These calculated values have been blurred a little, so none is exact

compound & system & theory & remark & E_mig along [0 0 1] [eV] \\
\hline
rutile titanium dioxide & calcium diffusing interstitially, q=+2 & approximate DFT-r2SCAN & The test that the top is a first-order saddle didn't settle & 1.27 \\